a-Ge₃₁Si₂₁Se₄₈ | ML-r2SCAN with HSE06's shift (remark: a learned potential made the glass; this method failed a lab check) | estimated optical band gap (Tauc) 1.14 eV
amorphous Si79Ni21 oxide | ML-r2SCAN with HSE06's shift (remark: a learned potential made the glass; this method failed a lab check) | estimated optical band gap (Tauc) 5.44 eV
amorphous Si63Mo31Zr6 oxynitride with 31% N | ML-r2SCAN with HSE06's shift (remark: a learned potential made the glass; this method failed a lab check) | estimated optical band gap (Tauc) 3.52 eV
amorphous 64.6HfO₂·31.2SrO·4.2Bi₂O₃ | ML-r2SCAN with HSE06's shift (remark: a learned potential made the glass; this method failed a lab check) | estimated optical band gap (Tauc) 4.60 eV
amorphous Ti76Nb24 oxide | ML-r2SCAN with HSE06's shift (remark: a learned potential made the glass; this method failed a lab check) | estimated optical band gap (Tauc) 4.03 eV
a-Ag₁₇Si₂₁Se₆₂ | ML-r2SCAN with HSE06's shift (remark: a learned potential made the glass; this method failed a lab check) | estimated optical band gap (Tauc) 1.70 eV
amorphous Al54P23Mg17Si6 oxide | ML-r2SCAN with HSE06's shift (remark: a learned potential made the glass; this method failed a lab check) | estimated optical band gap (Tauc) 6.19 eV
amorphous 33.3Al₂O₃·29.3Ta₂O₅·37.4HfO₂ | ML-r2SCAN with HSE06's shift (remark: a learned potential made the glass; this method failed a lab check) | estimated optical band gap (Tauc) 4.94 eV
a-Hf₀.₇Mg₀.₃O₁.₅₇₆N₀.₀₈₃ | ML-r2SCAN with HSE06's shift (remark: a learned potential made the glass; this method failed a lab check) | estimated optical band gap (Tauc) 4.81 eV
amorphous 35.2Al₂O₃·42.8TiO₂·19.3ZnO·2.8La₂O₃ | ML-r2SCAN with HSE06's shift (remark: a learned potential made the glass; this method failed a lab check) | estimated optical band gap (Tauc) 4.40 eV
amorphous B51Si34Al15 oxide | ML-r2SCAN with HSE06's shift (remark: a learned potential made the glass; this method failed a lab check) | estimated optical band gap (Tauc) 7.59 eV
amorphous 88.9HfO₂·7.8Ta₂O₅·3.3La₂O₃ | ML-r2SCAN with HSE06's shift (remark: a learned potential made the glass; this method failed a lab check) | estimated optical band gap (Tauc) 5.11 eV
amorphous In23Te61Ge16 | ML-r2SCAN with HSE06's shift (remark: a learned potential made the glass; this method failed a lab check) | estimated optical band gap (Tauc) 0.67 eV
amorphous Al63Zr16Mo12Si9 oxide | ML-r2SCAN with HSE06's shift (remark: a learned potential made the glass; this method failed a lab check) | estimated optical band gap (Tauc) 4.18 eV
amorphous Si53Co28P14Zr5 oxide | ML-r2SCAN with HSE06's shift (remark: a learned potential made the glass; this method failed a lab check) | estimated optical band gap (Tauc) 4.79 eV
amorphous Si78La18Ca4 oxynitride with 83% N | ML-r2SCAN with HSE06's shift (remark: a learned potential made the glass; this method failed a lab check) | estimated optical band gap (Tauc) 4.22 eV
a-As₃₅Se₆₅ | ML-r2SCAN with HSE06's shift (remark: a learned potential made the glass; this method failed a lab check) | estimated optical band gap (Tauc) 1.57 eV
a-Ca₁₆Se₆₅S₁₉ | ML-r2SCAN with HSE06's shift (remark: a learned potential made the glass; this method failed a lab check) | estimated optical band gap (Tauc) 1.72 eV
a-Ge₁₅Te₈Se₇₀S₇ | ML-r2SCAN with HSE06's shift (remark: a learned potential made the glass; this method failed a lab check) | estimated optical band gap (Tauc) 1.50 eV
amorphous 25.2Sc₂O₃·45TiO₂·22.5SiO₂·7.3La₂O₃ | ML-r2SCAN with HSE06's shift (remark: a learned potential made the glass; this method failed a lab check) | estimated optical band gap (Tauc) 4.48 eV
amorphous Si21Na11Te68 | ML-r2SCAN with HSE06's shift (remark: a learned potential made the glass; this method failed a lab check) | estimated optical band gap (Tauc) 1.00 eV
amorphous Ge8Fe75Te17 | ML-r2SCAN with HSE06's shift (remark: a learned potential made the glass; this method failed a lab check) | estimated optical band gap (Tauc) 2.46 eV
amorphous 77.3HfO₂·22.7Ta₂O₅ | ML-r2SCAN with HSE06's shift (remark: a learned potential made the glass; this method failed a lab check) | estimated optical band gap (Tauc) 4.90 eV
a-Ga₉As₉Sb₄₂S₄₀ | ML-r2SCAN with HSE06's shift (remark: a learned potential made the glass; this method failed a lab check) | estimated optical band gap (Tauc) 0.77 eV
amorphous Hf49Ge19Pb17Zr15 oxide | ML-r2SCAN with HSE06's shift (remark: a learned potential made the glass; this method failed a lab check) | estimated optical band gap (Tauc) 4.35 eV
a-Ge₂₂Sb₁₀Se₃₆S₃₂ | ML-r2SCAN with HSE06's shift (remark: a learned potential made the glass; this method failed a lab check) | estimated optical band gap (Tauc) 1.94 eV
amorphous Si58Li25Y17 oxide | ML-r2SCAN with HSE06's shift (remark: a learned potential made the glass; this method failed a lab check) | estimated optical band gap (Tauc) 6.62 eV
amorphous 41.8Ta₂O₅·28.4SrO·19.9ZrO₂·9.9SiO₂ | ML-r2SCAN with HSE06's shift (remark: a learned potential made the glass; this method failed a lab check) | estimated optical band gap (Tauc) 4.88 eV
a-Nb₀.₅₇Y₀.₂₅Ge₀.₁₈O₁.₀₅₈N₀.₇₃₅ | ML-r2SCAN with HSE06's shift (remark: a learned potential made the glass; this method failed a lab check) | estimated optical band gap (Tauc) 3.18 eV
amorphous La25Sb30In6Si39 | ML-r2SCAN with HSE06's shift (remark: a learned potential made the glass; this method failed a lab check) | estimated optical band gap (Tauc) 1.40 eV
amorphous B65In35 oxide | ML-r2SCAN with HSE06's shift (remark: a learned potential made the glass; this method failed a lab check) | estimated optical band gap (Tauc) 4.20 eV
amorphous 25.8Al₂O₃·47.8HfO₂·26.4ZrO₂ | ML-r2SCAN with HSE06's shift (remark: a learned potential made the glass; this method failed a lab check) | estimated optical band gap (Tauc) 5.46 eV